ML-r2SCAN+rVV10 with HSE06 band edges predicts that the Bi(0001)/ScPO4(100) (zircon structure) interface has an n-type Schottky barrier of 1.9 eV. ML-r2SCAN+rVV10 with HSE06 band edges predicts that the K(110)/SrF2(110) (fluorite structure) interface has an n-type Schottky barrier of 1.6 eV.